Learned estimates of DFT results for materials that may not exist:

[ML-r2SCAN] In3Te2 (R-3m), (0001) surface: surface energy γ = 0.22 J m-2
[ML-r2SCAN] TiFe4N2(211) slab (P4_2/mnm, No. 136): surface energy γ = 1.76 J m-2
[ML-r2SCAN] Ra2SrIn2O6 (C2/c), (11-2) surface: surface energy γ = 0.78 J m-2
[ML-PBEsol] CrSi(103) slab (I4_1/amd, No. 141): surface energy γ = 2.41 J m-2
[ML-r2SCAN+rVV10] Na2GeTe4(100) slab (P2_1/c, No. 14): surface energy γ = 0.22 J m-2
[ML-r2SCAN] Ta2Np2C3 (C2/m), (001) surface: surface energy γ = 1.90 J m-2
[ML-r2SCAN] LaZr2CN2(0001) slab (P-3m1, No. 164): surface energy γ = 1.74 J m-2
[ML-PBEsol] NaBaTaReO6(110) slab (F-43m, No. 216): surface energy γ = 1.50 J m-2
[ML-r2SCAN] CeY3S6(100) slab (P2_1/m, No. 11): surface energy γ = 0.80 J m-2
[ML-r2SCAN] Cr3BeAlB4(013) slab (Imm2, No. 44): surface energy γ = 2.62 J m-2
[ML-r2SCAN] K7LiPb8O12 (P1), (010) surface: surface energy γ = 0.36 J m-2
[ML-r2SCAN+rVV10] Ta6ZnAg5O17(111) slab (Fm-3m, No. 225): surface energy γ = 1.15 J m-2
[ML-r2SCAN] Ag3BP2O8(1-10) slab (P-1, No. 2): surface energy γ = 0.40 J m-2
[ML-r2SCAN] LiTe2(101) slab (Pnnm, No. 58): surface energy γ = 0.21 J m-2
[ML-r2SCAN+rVV10] Zn5SeO4(210) slab (I-4, No. 82): surface energy γ = 1.02 J m-2
[ML-r2SCAN+rVV10] Sr2CdSbP(010) slab (Cmc2_1, No. 36): surface energy γ = 0.78 J m-2